Read every value below as a machine-learned estimate of what the stated method would give, not as a calculation or measurement. Some random noise has been added.

We report the ML-estimated r2SCAN+rVV10 relaxed work of separation (impurity left on the energetically preferred surface) for TiN(001) bonded to NiGe(111) (MnP type) with Mn at a coverage of 1/4 ML in between (remark: this method has passed no lab check, and failed one on pairs that react) as 3.1 J m-2.
Method: ML-estimated r2SCAN+rVV10; property: relaxed work of separation (cost per unit area of detaching the film, with the impurity on the more favourable face); structure: an interface holding 1.4e15 Ti atoms per square centimetre between Ir(001) and Y$_{2}$O$_{3}$(110) (bixbyite type) (remark: this method failed a lab check: a work of adhesion's change between two substrates); value: 2.4 J m-2.
In this work, the interfacial work of separation for an overlayer of In(101) on N-terminated TaN(0001) (tungsten carbide structure) with 7.5 N atoms per square nanometre at the buried interface (remark: this method has passed no lab check, and failed one on pairs that react) at the ML-estimated r2SCAN+rVV10 level is 1.7 J m-2.
With the ML-estimated r2SCAN+rVV10 functional, the relaxed adhesion energy (work per area to split the interface, minimized over which surface keeps the impurity) for Rh(111)/LiF(110) (rock salt type) with 7.7 atoms/nm² of O between film and substrate (remark: this method failed a lab check: a work of adhesion's change between two substrates) works out to 0.5 J m-2.
In the case of the Pt(001)/TiO$_{2}$(100) (rutile structure) interface after the addition of B at 3.7 atoms per nm² (remark: this method failed a lab check: a work of adhesion's change between two substrates), the relaxed interfacial work of separation from ML-estimated r2SCAN+rVV10 is about 1.1 J m-2.
We consider a layer of Nb(110) on a substrate of BaO-terminated BaTiO$_{3}$(001) (cubic perovskite type) with C at 1 monolayer coverage sandwiched between them (remark: not checked against measurements), for which the ML-estimated DFT (r2SCAN) relaxed separation work (lower of the values for leaving the impurity on the film or on the substrate) is about 0.5 J m-2.
According to ML-estimated DFT (r2SCAN), the relaxed film-substrate work of separation for an interface holding 8.3 atoms of C per square nanometre between Cu(001) and B-terminated TaB$_{2}$(0001) (aluminium diboride type) (remark: not checked against measurements) equals about 1.3 J m-2.
Next is In(101) on HfC(001) (rock salt type) with 10.2 O atoms per square nanometre between them (remark: not checked against measurements), where ML-estimated DFT (r2SCAN) puts the relaxed work of separation at 2.0 J m-2.
Turning to the Pt(001)-on-SrMoO$_{4}$(112) (scheelite type) interface carrying 1.2e15 P atoms per square centimetre (remark: this method failed a lab check: a work of adhesion's change between two substrates), the ML-estimated r2SCAN+rVV10 work of adhesion (energy per area to part the interface into relaxed surfaces, leaving the impurity where the energy is lower) amounts to 0.2 J m-2.
In ML-estimated r2SCAN+rVV10, the film-substrate work of separation (including relaxation, with the impurity remaining on the surface where it is more stable) associated with TiN(001) on PtSi(111) (MnP type) with 8.3 S atoms per square nanometre where the two meet (remark: this method has passed no lab check, and failed one on pairs that react) is about 1.8 J m-2.
The ML-estimated DFT (r2SCAN) value of the film-substrate work of separation (including relaxation, with the impurity remaining on the surface where it is more stable) for Pd(001) deposited over 1.2e15 O atoms per square centimetre on ZrO$_{2}$(110) (polar orthorhombic hafnia structure) (remark: not checked against measurements) is 0.1 J m-2.
Next is Ag(111) on HfSi(111) (FeB type) with C impurities at 1.0e15 cm⁻² where the two meet (remark: not checked against measurements), where ML-estimated DFT (r2SCAN) puts the interfacial work of separation at 0.9 J m-2.
If you need the interfacial work of separation (both surfaces relaxed, impurity retained by the one that binds it more strongly) for an interface holding 2.3 atoms of O per square nanometre between V(110) and TeO$_{2}$(101) (paratellurite type) (remark: not checked against measurements), ML-estimated DFT (r2SCAN) gives 4.2 J m-2.
According to ML-estimated DFT (r2SCAN), the interfacial work of separation (both surfaces relaxed, impurity retained by the one that binds it more strongly) for NiAl(110) in contact with WSi-terminated W$_{5}$Si$_{3}$(110) (W5Si3 type) across an interface containing 5.2e14 F atoms per square centimetre (remark: not checked against measurements) equals 1.02 J m-2.
